# Approximate values from a learned model

At the ML-DFT (r2SCAN) level, CON6 (Pnma, No. 62) shows a strongest infrared line of 2054 cm-1. According to ML-r²SCAN+rVV10 and r²SCAN, Mg3SrTe4 (P-43m, No. 215) has a strongest infrared line of 230 cm-1. According to ML-DFT (r2SCAN), Rb4Ca2AuF11 (P-3m1, No. 164) has a strongest infrared line of 429 cm-1. According to ML-DFT (r2SCAN), SrPuO3 (Imma) has a strongest infrared line of 364 cm-1. According to ML-r²SCAN+rVV10 and r²SCAN, GaThTe3 (Pc, No. 7) has a strongest infrared line of 133 cm-1. According to ML-DFT (r2SCAN), Ti(C2O4)(OH)2 (C2/c, No. 15) has a strongest infrared line of 2298 cm-1. According to ML-r²SCAN and HSE06, Rb2HfO4 (Pnma, No. 62) has a strongest infrared line of 544 cm-1. According to ML-DFT (r2SCAN), Sr3MgGe5O14 (P321, No. 150) has a strongest infrared line of 698 cm-1. At the ML-r²SCAN+rVV10 and r²SCAN level, In3GeSeF7 (Fd-3m, No. 227) shows a strongest infrared line of 380 cm-1. According to ML-DFT (r2SCAN), K2O2 (P63/mmc, No. 194) has a strongest infrared line of 250 cm-1. According to ML-DFT (r2SCAN), Y2CoTaO7 (Imma, No. 74) has a strongest infrared line of 365 cm-1. At the ML-DFT (r2SCAN) level, Ba6Zr2Se6OF6 (Pnma, No. 62) shows a strongest infrared line of 446 cm-1. At the ML-DFT (r2SCAN) level, K9Ca3Tc2B9H52 (Pna21, No. 33) shows a strongest infrared line of 2083 cm-1. According to ML-r²SCAN+U+rVV10 and HSE06, Cu2CoF9 (C2/m, No. 12) has a strongest infrared line of 584 cm-1. According to ML-r²SCAN+rVV10 and r²SCAN, KH (P21212, No. 18) has a strongest infrared line of 434 cm-1. According to ML-r²SCAN+rVV10 and r²SCAN, Al8Cd2PbS15 (Pmn21, No. 31) has a strongest infrared line of 459 cm-1. At the ML-DFT (r2SCAN) level, KNa2F3 (C2/m) shows a strongest infrared line of 245 cm-1. At the ML-r²SCAN+rVV10 and r²SCAN level, Ge5Te4S (Imm2) shows a strongest infrared line of 65 cm-1. According to ML-r²SCAN+rVV10 and r²SCAN, Ba5As2O2 (P4/mmm, No. 123) has a strongest infrared line of 189 cm-1. According to ML-DFT (r2SCAN), In4Sn3O12 (P1, No. 1) has a strongest infrared line of 406 cm-1. At the ML-r²SCAN+rVV10 and r²SCAN level, KPt2Te3 (R-3m, No. 166) shows a strongest infrared line of 152 cm-1. According to ML-r²SCAN and HSE06, AgB2S4 (I-42d, No. 122) has a strongest infrared line of 660 cm-1. At the ML-DFT (r2SCAN) level, fergusonite YVO4 shows a strongest infrared line of 740 cm-1. According to ML-r²SCAN+U and HSE06, Mg3Cr2BMo3O13 (Cm, No. 8) has a strongest infrared line of 699 cm-1. According to ML-DFT (r2SCAN), LaAlZrO5 (C2/c, No. 15) has a strongest infrared line of 492 cm-1. According to ML-PBEsol+U, BaMnAsF (P4/nmm) has a strongest infrared line of 210 cm-1. At the ML-PBEsol+U level, Ba3IrO6 (C2/m, No. 12) shows a strongest infrared line of 594 cm-1. According to ML-r²SCAN+U and HSE06, SrFeSn2F8 (P-1) has a strongest infrared line of 287 cm-1. According to ML-r²SCAN+U and HSE06, PbCo2V2O8 (I41cd, No. 110) has a strongest infrared line of 807 cm-1. According to ML-r²SCAN+U and HSE06, K2TcO3 (C2/m, No. 12) has a strongest infrared line of 565 cm-1. According to ML-r²SCAN and HSE06, CuCrSnO6 (Cc, No. 9) has a strongest infrared line of 540 cm-1.